Estimated by a model fitted to DFT

estimated r2SCAN+rVV10 run on D0a Cu3Al(100) grown on hexagonal molybdenum diselenide (0001) (remark: this method failed a lab check: work of separation) finished: work of separation per unit area = 0.57 J/m²
estimated r2SCAN+rVV10 run on body-centered cubic tantalum(100) grown on cubic strontium selenide (100) (remark: this method failed a lab check: work of separation) finished: work of separation per unit area = 0.98 J/m²
estimated r2SCAN+rVV10 run on lanthanum(111) on Ti-terminated titanium tin carbide (0001) (211 MAX type) (remark: this method has passed no lab check, and failed one on pairs that react) finished: interface separation energy = 2.68 J/m²
estimated r2SCAN+rVV10 run on face-centered cubic gold(110) grown on rhombohedral PtTe(0001) finished: work of separation per unit area = 1.28 J/m²
estimated r2SCAN+rVV10 run on orthorhombic barium metaniobate (010) grown on rhombohedral sodium nitrate (10-14) finished: work of separation per unit area = 0.47 J/m²
estimated r2SCAN+rVV10 run on antifluorite dirhodium phosphide (100) grown on orthorhombic barium zinc fluoride (110) (remark: this method failed a lab check: work of separation) finished: work of separation per unit area = 0.93 J/m²
estimated r2SCAN+rVV10 run on cubic niobium carbide (100) grown on tetragonal AlInP2(112) [zincblende (110)] (remark: this method failed a lab check: work of separation) finished: work of separation per unit area = 0.92 J/m²
estimated r2SCAN+rVV10 run on P41212 Ti5Si4(001) on P4/mmm TiAlN2(001) [rock salt (100)] finished: work of separation per unit area = 2.92 J/m²
estimated r2SCAN+rVV10 run on delafossite PtCoO2(01-12) grown on Cu3Au-type NbIr3(100) finished: work of separation per unit area = 3.72 J/m²
estimated r2SCAN+rVV10 run on Fd-3m SrPd2(111) on Fm-3m YB12(111) finished: work of separation per unit area = 3.47 J/m²
estimated r2SCAN+rVV10 run on R3m NiS(02-21) on Fm-3m Ac(111) finished: work of separation per unit area = 3.05 J/m²
estimated r2SCAN+rVV10 run on cubic BaMoO3(110) grown on cubic cadmium sulfide (110) (remark: this method failed a lab check: work of separation) finished: work of separation per unit area = 1.33 J/m²
estimated r2SCAN+rVV10 run on P213 CoSi(110) on Fm-3m NaBr(100) (remark: this method failed a lab check: work of separation) finished: work of separation per unit area = 0.36 J/m²
estimated r2SCAN+rVV10 run on zircon-type zirconium silicate (110) grown on trirutile-type magnesium tantalate (100) finished: work of separation per unit area = 2.43 J/m²
estimated r2SCAN+rVV10 run on monoclinic Ni5Ge3(100) grown on MgCu2-type HfMo2(111) finished: work of separation per unit area = 4.79 J/m²
estimated r2SCAN+rVV10 run on Pd(111) on Sn-ended Ti2SnC(0001) (211 MAX structure) (remark: this method has passed no lab check, and failed one on pairs that react) finished: interface separation energy = 3.66 J/m²
estimated r2SCAN+rVV10 run on P2/c ScNbO4(110) on Cmc21 BaZnF4(010) finished: work of separation per unit area = 0.72 J/m²
estimated r2SCAN+rVV10 run on cubic lanthanum tristannide (111) grown on hexagonal molybdenum monocarbide (10-10) finished: work of separation per unit area = 2.36 J/m²
estimated r2SCAN+rVV10 run on tetragonal Nb4O5(100) grown on trigonal nickel ditelluride (0001) finished: work of separation per unit area = 2.02 J/m²
estimated r2SCAN+rVV10 run on hexagonal rhenium(0001) grown on trigonal Ni2In3(0001) finished: work of separation per unit area = 2.94 J/m²
estimated r2SCAN+rVV10 run on trigonal tantalum hemicarbide (0001) grown on tetragonal diplatinum silicide (101) finished: work of separation per unit area = 4.21 J/m²
estimated r2SCAN+rVV10 run on monoclinic Ta6S(10-1) grown on cubic TmAu(110) finished: work of separation per unit area = 2.69 J/m²
estimated r2SCAN+rVV10 run on titanium nitride (001) on N-terminated ditantalum nitride (11−21) (ε-Fe2N type) (remark: this method has passed no lab check, and failed one on pairs that react) finished: interface separation energy = 1.68 J/m²
estimated r2SCAN+rVV10 run on tetragonal silver pertechnetate (001) grown on tetragonal Sr2ZnN2(001) finished: work of separation per unit area = 1.1 J/m²